Estimates for ideal, clean interfaces

Crystal; Method; Remark; Interfacial work of separation [J/m^2]
tetragonal Ba3In2O6(001) on orthorhombic AlO2H(100); ML-r2SCAN+rVV10; -; 0.82
cubic LaRh2(110) on cubic ScNiBi(110); ML-r2SCAN+rVV10; this method failed a lab check: work of separation; 2.47
Ni(111)/MgB2(10−11); ML-r2SCAN+rVV10; this method has passed no lab check, and failed one on pairs that react; 4.08
trirutile MgSb2O6(001) on rhombohedral KNdTe2(10-14); ML-r2SCAN+rVV10; -; 1.74
Pm-3m KMgH3(110) on Fm-3m NaBr(100); ML-r2SCAN+rVV10; -; 0.41
Al3Sc(111)/VSi2(0001); ML-r2SCAN+rVV10; this method has passed no lab check, and failed one on pairs that react; 2.85
rhombohedral KPrTe2(10-14) on olivine-type BeAl2O4(010); ML-r2SCAN+rVV10; -; 1.12
P4/mmm Sr2Nb5O9(001) on Fm-3m Rb2Se(111); ML-r2SCAN+rVV10; this method failed a lab check: work of separation; 0.39
rock-salt PaN(100) on cubic NaCl(110); ML-r2SCAN+rVV10; this method failed a lab check: work of separation; 0.62
Pm-3m LaAlO3(110) on Pm-3m KZnF3(100); ML-r2SCAN+rVV10; -; 1.37
Pm-3m Ca3SnO(110) on F-43m BeTe(110); ML-r2SCAN+rVV10; -; 0.59
rhombohedral B(11-20) on orthorhombic BeSiN2(010); ML-r2SCAN+rVV10; -; 2.96
body-centered tetragonal In(001) on cubic Pd3Sn(111); ML-r2SCAN+rVV10; -; 2.32
orthorhombic MgGeN2(010) on tetragonal Bi2O2Se(101); ML-r2SCAN+rVV10; -; 0.77
bcc Cr(100) on AlB2-type YSi2(10-11); ML-r2SCAN+rVV10; -; 2.57
Ni(111)/HfSiO4(101); ML-r2SCAN+rVV10; this method failed a lab check: a work of adhesion's change between two substrates; 1.46